# ML estimates for possibly hypothetical materials (not first-principles results)

With ML-DFT (r2SCAN), we obtain for Ca7Pt24GeO48 (No. 65) a resistivity at 300 K of 22 μΩ cm. Calculations on the Mg (0001)/Pb2OClF (001) interface, fit 4 with ML-r2SCAN+rVV10 with HSE06 band edges (remark: this method failed a lab check) yield an electron barrier of 0.2 eV. With ML-DFT (r2SCAN), we obtain for the (103) surface of Co3Ir2 (I4/mmm) a work function of 4.8 eV. Calculations on Tb and Nb on each other's sites in Tb3NbO7 (Cmcm) (charge: 0) with ML-DFT (r2SCAN) yield an energy to exchange two nearby atoms of 1.5 eV. With ML-hybrid DFT (HSE06), we obtain for LiZn5F12 (Cmmm) a predicted band gap of 0.0 eV. With ML-hybrid DFT (HSE06), we obtain for MgAl2Si2Se2S7 (P21/m) an electronic permittivity of 4.8. Calculations on InPb3 (No. 123) with ML-r2SCAN+rVV10 yield an energy of formation of 0.0 eV per atom. With ML-RPBE, we obtain for GdPd3O4(211) (No. 223) an adsorption energy of H by RPBE of -0.8 eV. With ML-r2SCAN+rVV10 with HSE06 band edges, we obtain for the CuMnAs (100)/Ag2BaSnS4 (100) interface (remark: this method failed a lab check) an electron barrier of 0.9 eV. Calculations on NaHfScTiS6 (No. 2) with ML-DFT (r2SCAN) yield an electronic permittivity of 7.3. Calculations on ScAl3 (100) on top of hexagonal BN (0001) with ML-r2SCAN+rVV10 (remark: this method failed a lab check) yield a work of separation of 0.4 J/m². With ML-DFT (r2SCAN), we obtain for MgAg3 (No. 123) a predicted band gap of 0.0 eV. Calculations on Au_Np in KNpTiO5 (No. 15) with ML-DFT (r2SCAN) (remark: further charges may be stable) yield a transition level above valence band (+1/0) of 0.8 eV. Calculations on a TiAl2 contact on CdZnTe2 (001) with ML-r2SCAN with HSE06 band edges (remark: this method failed a lab check) yield an electron barrier of 0.7 eV. With ML-r2SCAN on a learned potential's paths, we obtain for diffusion of interstitial gold in gold (No. 194) (path: the easiest) a migration barrier of 0.2 eV. With ML-DFT (r2SCAN), we obtain for CaTi2O5 (No. 2) (at 300 K) an isotopically pure lattice thermal conductivity of 4 W/(m K).